These calculated values have been blurred a little, so none is exact

Formula & Space group & System & Method & Remark & Result \\
\hline
fluorite-type CoSi2 & - & vacancy-assisted Ge on Si sites (with V_Si) & approximate r2SCAN & - & migration enthalpy (in all three dimensions) 2.02 eV \\
SnO & P4/nmm & chlorine hopping via vacancies, tetragonal, on O's site, paired with a vacancy of O, charge +1 & approximate HSE06 & - & migration energy (within the (0 0 1) plane) 1.22 eV \\
LaAlO3 & R-3c & K migration by the interstitial mechanism, rhombohedral, charge +1 & approximate r2SCAN & - & long-range migration barrier (in all three dimensions) 0.9 eV \\
TiO2 & I41/amd & W interstitial with charge +4, anatase & approximate HSE06 & - & diffusion barrier (in all three dimensions) 2.14 eV \\
GaSb & F-43m & interstitial K atoms with charge +1, zinc-blende & approximate r2SCAN & - & activation energy for migration (in all three dimensions) 1.49 eV \\
Ge & Fd-3m & N(Ge) diffusing via V(Ge) in the -2 charge state, diamond-cubic, unpaired electrons: 1 & approximate HSE06 & The search reached its limit of time before it had tried every likely hop, so a lower path is likelier than usual; r2SCAN's barrier changed by +0.30 eV from the smaller supercell to the larger, so it may not be converged in the cell's size; At the lowest form or the saddle a carrier is only weakly bound, and spreads over much of the supercell & migration energy (in all three dimensions) 2.42 eV \\
Cu & Fm-3m & H interstitial, fcc & approximate r2SCAN & - & migration barrier (in all three dimensions) 0.23 eV \\
WS2 & P63/mmc & K_int carrying total charge +1, bulk 2H & approximate r2SCAN & r2SCAN's barrier changed by -0.36 eV from the smaller supercell to the larger, so it may not be converged in the cell's size & migration barrier (within the (0 0 1) plane) 1.05 eV \\
polar orthorhombic HfO2 & - & +4 state of the interstitial Ti atom & approximate r2SCAN & - & energy barrier for diffusion (excluding formation) (along [0 0 1]) 2.85 eV \\
Sc2O3 & Ia-3 & interstitial Mn diffusion, bixbyite, charge +2, unpaired electrons: 5 & approximate HSE06 & - & migration barrier (in all three dimensions) 1.15 eV \\
ZrO2 & - & interstitial Hf atoms [+4], monoclinic & approximate HSE06 & - & energy barrier for diffusion (excluding formation) (along [1 0 0]) 2.2 eV \\
AlAs & F-43m & vacancy-mediated N diffusion, zinc-blende, on As's site, paired with a vacancy of As, charge -1 & approximate HSE06 & - & activation energy for migration (in all three dimensions) 2.12 eV \\
CdTe & F-43m & Si on interstitial sites in the +2 charge state, zinc-blende & approximate r2SCAN & - & kinetic barrier to long-range diffusion (in all three dimensions) 0.66 eV \\
zinc-blende ZnTe & - & interstitially diffusing Ta, q = +1, unpaired electrons: 2 & approximate r2SCAN & The search reached its limit of time before it had tried every likely hop, so a lower path is likelier than usual & migration barrier (in all three dimensions) 1.25 eV \\
bcc Nb & - & Nb-site Ti with an adjacent Nb vacancy & approximate r2SCAN & - & activation energy for migration (in all three dimensions) 0.54 eV \\
Al2O3 & - & -3 state of vacancy-assisted Fe on Al sites (with V_Al), corundum, unpaired electrons: 5 & approximate HSE06 & 1 of the search's elastic bands or relaxations gave no result, which could hide a lower path & hopping barrier for long-range diffusion (in all three dimensions) 2.16 eV \\